Surrogate-model predictions

* baddeleyite-type HfO2, complex formed by beryllium at the hafnium position and beryllium at the hafnium position (Be_Hf–Be_Hf): ML-HSE06 (remark: shallow levels aren't counted) (-1/0) defect level above the top of the valence band 1.68 eV
* cubic Sc2O3 in Ia-3, no. 206, complex formed by interstitial nickel and interstitial copper (Ni_i–Cu_i): estimated HSE06 (remark: shallow levels aren't counted) (+1/+2) defect level above the top of the valence band 3.15 eV
* CdTe, complex formed by gallium at the tellurium position and fluorine at the tellurium position (Ga_Te–F_Te): estimated HSE06 (remark: shallow levels aren't counted) (0/+1) defect level below the bottom of the conduction band 1.22 eV
* diamond cubic Si in Fd-3m, O on Si's site next to Pd on Si's site: ML-HSE06 E_b (Fermi level at the valence band maximum, positive means attraction) 1.27 eV
* monoclinic ZrO2 in P2_1/c, no. 14, complex formed by lanthanum at the zirconium position and arsenic at the zirconium position (La_Zr–As_Zr): ML-HSE06 E_b (As_Zr (q = -3) + La_Zr (q = -1) → (As_Zr–La_Zr) (q = -4), positive means attraction) -0.15 eV
* 4H-SiC, complex formed by interstitial nitrogen and zinc at the silicon position (N_i–Zn_Si): ML-predicted HSE06 (remark: shallow levels aren't counted) (-2/-1) defect level above the top of the valence band 2.39 eV
* c-BN, complex formed by a vacancy on the nitrogen sublattice and scandium at the boron position (V_N–Sc_B): ML-predicted HSE06 (remark: shallow levels aren't counted) (0/+1) defect level above the top of the valence band 3.54 eV
* GaAs, complex formed by silicon at the arsenic position and nickel at the gallium position (Si_As–Ni_Ga): ML-predicted HSE06 (remark: shallow levels aren't counted) (-2/-1) defect level above the top of the valence band 0.72 eV
* α-Al2O3 in R-3c, Ga on Al's site next to Lu on Al's site: ML-predicted HSE06 (remark: shallow levels aren't counted) (-2/0) defect level above the top of the valence band 7.25 eV
* zincblende SiGe in F-43m, no. 216, complex formed by phosphorus at the germanium position and niobium at the silicon position (P_Ge–Nb_Si), an ordered alloy: ML-predicted HSE06 E_b (Nb_Si (q = -1) + P_Ge (q = +1) → (Nb_Si–P_Ge) (q = 0), positive means attraction) 0.89 eV
* bixbyite In2O3, complex formed by interstitial copper and tin at the indium position (Cu_i–Sn_In): ML-estimated HSE06 (remark: shallow levels aren't counted) (+2/+3) defect level above the top of the valence band 1.03 eV
* GaSb, complex formed by a vacancy on the antimony sublattice and scandium at the gallium position (V_Sb–Sc_Ga): estimated HSE06 E_b (Sc_Ga (q = 0) + V_Sb (q = -1) → (Sc_Ga–V_Sb) (q = -1), positive means attraction) 0.66 eV
* diamond (C), complex formed by interstitial oxygen and interstitial lithium (O_i–Li_i): surrogate HSE06 E_b (Li_i (q = +1) + O_i (q = 0) → (Li_i–O_i) (q = +1), positive means attraction) 1.48 eV
* ZrHfO4 in Pc, no. 7, complex formed by silicon at the hafnium position and indium at the hafnium position (Si_Hf–In_Hf), an ordered alloy: ML-predicted HSE06 E_b (In_Hf (q = -1) + Si_Hf (q = -2) → (In_Hf–Si_Hf) (q = -3), positive means attraction) -0.03 eV
* β-Ga2O3 in C2/m, no. 12, complex formed by lutetium at the gallium position and iron at the gallium position (Lu_Ga–Fe_Ga): estimated HSE06 (remark: shallow levels aren't counted) (0/+1) defect level above the top of the valence band 0.76 eV
* hexagonal GeO2, complex formed by germanium on the oxygen site and barium at the germanium position (Ge_O–Ba_Ge): ML-estimated HSE06 E_b (Fermi level at the host's own trapped hole's level, positive means attraction) 4.92 eV